Rough figures, taken from calculations and perturbed at random.

Approximate HSE06 hybrid DFT | La on Hf's site next to W on Hf's site in HfZrO4 (Pc, an ordered alloy) | transition level below conduction band (0/-1) | about 1.9 eV
If approximate HSE06 hybrid DFT is used for a substitutional Mg atom adjacent to a C self-interstitial in diamond (carbon) (remark: Mg_C–C_i(+2) has rearranged away from the named sites; Mg_C–C_i(+1) has rearranged away from the named sites), the resulting transition level below conduction band (+2/+1) is 2.85 eV.
Approximate HSE06 hybrid DFT transition level below conduction band (+1/0) for a B-on-N antisite defect adjacent to a B-on-N antisite defect in h-boron nitride (P6$_{3}$/mmc, hexagonal): 4.67 eV.
Approximate HSE06 hybrid DFT transition level below conduction band (+1/-1) for C on Si's site next to interstitial F in zinc-blende SiGe (F-43m, an ordered alloy) (remark: C_Si–F_i(+1) can rearrange into a lower defect; C_Si–F_i(-1) can rearrange into a lower defect): about 0.7 eV.
The approximate HSE06 hybrid DFT result for the transition level below conduction band (0/-1) of Mg at the Zn position adjacent to N at the O position in ZnO (zinc monoxide) is 0.81 eV.
The approximate HSE06 hybrid DFT result for the transition level below conduction band (-2/-4) of Si at the Sc position adjacent to Si at the Sc position in cubic scandium sesquioxide (remark: some electrons of Si_Sc–Si_Sc(-4) may be the host's own) is 0.42 eV.
The entry for F on O's site next to a vacancy of O in MgO (Fm-3m) (remark: at or just beyond a band edge in HSE06) records the approximate PBE0 transition level below conduction band (+1/0) as -0.13 eV.
Note on C at the N position adjacent to C at the N position in h-boron nitride (P6$_{3}$/mmc, hexagonal): transition level below conduction band (0/-1) with approximate HSE06 hybrid DFT is 3.03 eV.
The approximate HSE06 hybrid DFT transition level below conduction band (+8/+6) for C on O's site next to a vacancy of O in monoclinic HfO2 (P21/c) (remark: C_O–v_O(+8) may not be converged; C_O–v_O(+6) may not be converged) is about 4.62 eV.
For Ti on W's site in 2H-WS2 (P63/mmc), we find the approximate HSE06 hybrid DFT transition level below conduction band (0/-1) to be 1.2 eV.
Approximate HSE06 hybrid DFT puts the transition level below conduction band (0/-2) for Al at the Ge position adjacent to F at the O position in α-quartz germanium(IV) oxide (P3$_{1}$21, trigonal) (remark: Al_Ge–F_O(-2) is lower with its parts further apart) at about 0.18 eV.
